* manganese monosilicide on a Ga2AsSb (001) substrate: ML-r2SCAN with HSE06 band edges (remark: this method failed a lab check) n-type SBH 0.10 eV
* MgS2 [C2/m]: ML-r2SCAN+rVV10 enthalpy of formation -1.01 eV atom⁻¹
* melt-quenched amorphous S82Zn17Ge1: ML-r2SCAN with HSE06's shift (remark: a learned potential made the glass; this method failed a lab check) estimated E_Tauc 2.16 eV
* MgIn6Ga [P4/mmm]: ML-DFT-r2SCAN estimated E_g 0.00 eV
* (0 0 1) B24GaAl7N32 surface [P1]: ML-DFT-r2SCAN surface formation energy 1.63 J/m²
* Hf3Pd3Al2 [P63/mcm]: ML-DFT-r2SCAN intraband plasma frequency 2.89 eV
* CsY4As2Te3 [P-6m2]: ML-r2SCAN+rVV10 enthalpy of formation -1.72 eV atom⁻¹
* amorphous Hf51Ti26Si16La7 oxide: ML-r2SCAN+rVV10 (remark: a learned potential made the glass) elastic modulus (E) 119 GPa
* rhodium monoarsenide on a SiGe (110) substrate: ML-DFT-r2SCAN energy per unit interface area 0.28 J/m²
* β-Al1.25In0.25Ga0.5O3/β-(Al0.625Ga0.375)2O3 on β-Ga2O3(−201): an ML model of a dielectric-dependent hybrid with spin–orbit coupling (remark: this method failed a lab check) ΔE_v (β-Al1.25In0.25Ga0.5O3 relative to β-Al1.25Ga0.75O3) 0.17 eV
* Cs2H4TeO6 [C2/c]: ML-DFT-r2SCAN optical dielectric constant calculated with r2SCAN 2.64
* Ti(SO4)(OH)2 [P21/c], Cl on S's site: ML-r2SCAN with HSE06 band edges (remark: further charges may be stable) (0/−1) acceptor level above the valence band 3.56 eV
* (3 1 0) Rb3Y2NpSe6 surface [C2/m]: ML-DFT-r2SCAN ionization potential (IP) 3.38 eV
* Ni3SnO5 [I4/mcm]: ML-r2SCAN, without spin-orbit coupling, over all directions effective mass of electrons 0.35 m_e
* tantalum (110) on a hexagonal silicon nitride (10-10) substrate, coincidence cell 2: ML-r2SCAN+rVV10 with HSE06 band edges (remark: this method failed a lab check) n-type SBH 3.17 eV
* amorphous Al51As49 oxynitride with 33% N: an ML model of a learned potential mass density 3.69 g/cc